Machine-learning estimates.

Crystal  Symmetry  Case  Method  Remark  Result
monoclinic As2Se3(010)/rhombohedral BaTiO3(11-20) heterojunction  -  -  ML-r²SCAN+rVV10 with HSE06 band edges  -  VBO (As2Se3 relative to BaTiO3) 1.54 eV
cubic Ti3SnPdWO12  I23, No. 197  -  ML-HSE06  -  optical permittivity ε_opt 5.07
rhombohedral CdIn4As4S  R3m, No. 160  H_i center  ML-r²SCAN+rVV10 with HSE06 band edges  further charges may be stable  charge-state transition level (1+/0) referenced to the VBM 0.46 eV
Ba0.5Pb0.5Sn0.5Ti0.5O3/PbHf0.25Ti0.75O3 on SrSnS3(001)  -  -  an ML model of a dielectric-dependent hybrid+SOC  this method failed a lab check  CBO (PbHf0.25Ti0.75O3 relative to Ba0.5Pb0.5Sn0.5Ti0.5O3) -0.90 eV
CuCrC2  P63/mmc  (10-10) surface  an ML model of the study of adsorption in HSE06 (starting from r²SCAN+rVV10's structures)  -  E_ad of S using HSE06 -1.40 eV
LaPt3Se4  Pm-3n  -  ML-HSE06  -  estimated E_g 0.00 eV
monoclinic Cs3Rb7P7Au16O32  C2, No. 5  V_Au center  ML-HSE06  further charges may be stable  charge-state transition level (0/1-) referenced to the VBM 0.53 eV
monoclinic Gd2GeO5 (10-1)  P2_1/c, No. 14  -  ML-r2SCAN  -  surface energy 0.85 J m⁻²
hexagonal Zr (zirconium)  P6_3/mmc, No. 194  dilute solid solution of yttrium  ML-r2SCAN  -  impurity solution energy relative to its pure element 0.35 eV
tetragonal Y4PdZn12  P4/m, No. 83  -  ML-r2SCAN  -  formation energy from the elements -0.39 eV per atom
Os(0001)/Y2O3(110) (bixbyite type) stack  -  -  ML-r²SCAN+rVV10  this method failed a lab check  interfacial work of separation 1.46 J m⁻²
monoclinic Cr15Sb16Te4Mo5 (100)  P2_1/m, No. 11  -  ML-r²SCAN+rVV10  -  work function Φ 4.78 eV